ML-DFT-r2SCAN gives Mn2HfS4 in P4122 a vibrational free energy F_vib at T = 100 K of 32.6 meV/atom.
ML-DFT-r2SCAN gives amorphous Ca0.54Ti0.46 alloy (remark: a learned potential made the glass) a ⟨CN⟩ of 12.2.
ML-DFT-r2SCAN predicts that CrRhSbO6 in P312 has an absorptive part of the interband relative permittivity at 0.5 eV of 15.4.
ML-DFT-r2SCAN predicts that Sc5Ru4Ni in P4/mmm has a Poisson ratio of 0.318.
ML-r2SCAN+rVV10 gives CsI3 in Pnma an electron density-of-states effective mass of 8.1 m₀.
ML-DFT-r2SCAN predicts that La2HfZn9 in P4/mmm has an absorptive part of the interband relative permittivity at 0.5 eV of 73.
ML-DD-r2SCANH with spin-orbit coupling gives PtHfO3 in I4/m an E_g^dir − E_g (DD-r2SCANH) of 0.051 eV.
ML-DFT-r2SCAN gives Ta2Nb6Al11Ni9 in Pc a volume per atom of 14.3 Å3/atom.
ML-DFT-HSE06 predicts that BaCoO2Br in Cmcm has a lowest energy among non-FM spin configurations, referenced to FM of -38 meV per magnetic atom.
ML-DFT-r2SCAN predicts that Mn12NiSn3 in Im-3m has a lowest energy among non-FM spin configurations, referenced to FM of -92 meV per magnetic atom.
ML-DFT-r2SCAN gives Au6ZnGa2 in C2/m an absorptive part of the interband relative permittivity at 1 eV of 46.6.
ML-DFT-r2SCAN predicts that σ-Nb2Pt has an elastic stiffness C33 of 422 GPa.
ML-DFT-r2SCAN predicts that SrIrGe3 in Cmcm has a lowest plasmon excitation energy of 15.7 eV.
ML-r2SCAN with HSE06 band edges predicts that a La substitutional on Ra (La_Ra) in Ra2Y6V2P2O21 in P1 (optimal growth conditions for forming the defect) (remark: further charges may be stable) has a formation energy E_f of the defect with charge 0 for a Fermi level at the top of the valence band of 0.61 eV.
ML-DFT-r2SCAN predicts that Eu4Ho6Zn5P4N6F10 in P3 (300 K) has a τ_median of heat-conducting phonons of 11.1 ps.
ML-DFT-r2SCAN predicts that ZrPt11Al in C2/m has a ratio of absorption cross-section to particle volume for a small sphere suspended in water at wavelengths of 400 to 700 nm of 12.6 μm²/μm³.